Rough figures, taken from calculations and perturbed at random.

The approximate r2SCAN+rVV10 with HSE06 band edges functional places the valence-band offset (BiScO3 minus InP) for Cc BiScO3(010) on F-43m InP(110) at about -2.3 eV.
The approximate r2SCAN+rVV10 with HSE06 band edges functional places the conduction-band offset (GaSe minus TeO2) for GaSe on TeO2 at 0.00 eV.
System: sample 14 of the contact of amorphous Ti0.50Si0.50 on silicon with Si replaced by As at plane 3, site 4 (4 Si neighbours); functional: approximate r2SCAN (Ansatz, on VASP's structure, k points: 4); electron SBH shift: -0.03 eV.
The approximate r2SCAN+rVV10 value of the separation work for V2O5(001) [P2_1/m] on top of ScVO4(100) [I4_1/amd] is about 0.37 J/m2.
Going by approximate r2SCAN+rVV10 with HSE06 band edges, the p-type barrier height for Cu(100) [Fm-3m] on top of SrBi2Ta2O9(100) [Cmc2_1] (remark: this method failed a lab check: a barrier's change between two metals on one substrate) should be about 2.6 eV.
Here the E_b for neutral defects (positive = bound) for In on Si's site next to interstitial Na in diamond cubic Si (Fd-3m) is given by approximate hybrid DFT (HSE06) as about 1.92 eV.
The approximate r2SCAN+rVV10 with HSE06 band edges functional places the conduction-band offset (Mo0.5W0.5Se2 minus WTeS) for Mo0.5W0.5Se2 on WTeS at 0.79 eV.
Based on approximate hybrid DFT (HSE06), the E_b for neutral defects (positive = bound) for the (V_Ga–F_N) defect complex in GaN is estimated at about 5.76 eV.
